Surrogate-model predictions

Calculations on the La_Ga-Re_Ga pair in wurtzite GaN with ML-estimated HSE06 yield a binding energy (positive if they attract) (La_Ga(0) + Re_Ga(0) → La_Ga–Re_Ga(0)) of 0.32 eV.

Calculations on beryllium replacing a hafnium atom paired with interstitial manganese in monoclinic HfO2 (space group P21/c) with ML-HSE06 (remark: shallow levels aren't counted) yield a +3/+2 ionization level above the VBM of 1.21 eV.

Calculations on Nb on Al's site next to Re on Al's site in corundum (Al2O3) with ML-predicted HSE06 (remark: shallow levels aren't counted) yield a ε(+4/+3) − E_V of 2.05 eV.

With ML-estimated HSE06, we obtain for Mg_Si–V_Si pair with charge +2 in SiC (space group P63mc) (4H) a hopping barrier for long-range diffusion of 5.1 eV.

Calculations on Mn at an interstitial site as a nearest neighbour of substitutional Ga on the Al site in 2H-AlN with ML-estimated HSE06 yield a binding energy at E_F = the conduction band's bottom of 0.28 eV.

Calculations on Na at an interstitial site as a nearest neighbour of Ta substituting for Zr in monoclinic ZrO2 (space group P21/c) with ML-HSE06 yield a binding energy of the complex formed via Ta_Zr(0) + Na_i(0) → Ta_Zr–Na_i(0) of 0.33 eV.

With surrogate HSE06, we obtain for a single Zr vacancy and the Mn-on-Zr substitution on neighbouring sites in HfZrO4 (space group Pc) (an ordered alloy) (remark: shallow levels aren't counted) a -6/-7 thermodynamic level (from VBM) of 5.13 eV.